Surrogate-model predictions

wurtzite AlN, Sc occupying one Al site adjacent to one Nb atom in place of a host Al atom / ML-HSE06 / pair binding energy for a Fermi level at mid-gap: 0.09 eV
ZrO2, mobile interstitial Ta, q = +3, tetragonal / ML-estimated r2SCAN / hopping barrier for long-range diffusion: 2.2 eV